AgCo (space group #166) by ML-r²SCAN -> predicted band-gap energy 0.00 eV
Si3GePd4S12 (space group P-1), (100) surface, from the bulk band edges by ML-HSE -> valence band maximum below the vacuum level 6.73 eV
GaAl2Sr (space group #166), (10-14) slab by ML-r²SCAN+rVV10 -> E_vac − EF 3.47 eV
Mg26PbS27 (space group #216) by ML-r²SCANh -> predicted band-gap energy 3.11 eV
In2Lu3RbTe6 (space group #164) by ML-r²SCAN+rVV10 -> heat of formation -1.22 eV/atom
melt-quenched amorphous HfSiInON (14.2 at.% Hf, 11.9 at.% Si, 12.3 at.% In, 43.1 at.% O and 18.5 at.% N) by ML-r²SCAN with HSE06's shift (remark: a learned potential made the glass; this method failed a lab check) -> predicted Tauc gap 3.45 eV
Zn3Te4P4Se5 (space group Cm) by ML-HSE06+D3 -> predicted band-gap energy 1.32 eV
a-TiO0.44N1.04 on top of gallium nitride by ML-r²SCAN with hybrid band edges (remark: a learned potential made the glass; this method failed a lab check) -> conduction band offset (CBO, barrier for electrons) -0.07 eV
melt-quenched amorphous silicon yttrium boron oxide (Y/(Si+Y+B) = 0.29, B/(Si+Y+B) = 0.14) by ML-r²SCAN+rVV10 (remark: a learned potential made the glass) -> ρ 3.19 g/cm^3
zirconium carbide (100)/single-layer α-In2Se3 (tetrahedral indium down) contact by ML-r²SCAN+rVV10 with HSE06 band edges (remark: this method failed a lab check) -> n-type SBH 0.19 eV
melt-quenched amorphous indium zinc tungsten oxide (In0.78Zn0.13W0.09O1.57) by ML-r²SCAN+rVV10 (remark: a learned potential made the glass) -> elastic modulus (E) 100 GPa
Ga2Te2S (space group #62), (010) slab by ML-r²SCAN+rVV10 -> valence band maximum below the vacuum level 5.65 eV
BaPbSe3S3 (space group P-1) by an ML model of an optimally tuned hybrid with spin-orbit coupling -> predicted band-gap energy 1.77 eV
gold, single strontium impurity atom by ML-r²SCAN -> solution enthalpy referenced to the pure solute element -1.39 eV
tantalum monoboride on silicon(110), with segregated As by ML-r²SCAN with HSE06 band edges (remark: this method failed a lab check) -> n-type SBH 0.35 eV
zinc telluride/In0.3125Ga0.6875Sb heterostructure, strained to GaSb (001) by ML-HSE06 + spin-orbit coupling (remark: this method failed a lab check) -> valence band lineup (ZnTe measured from In0.3125Ga0.6875Sb) -0.81 eV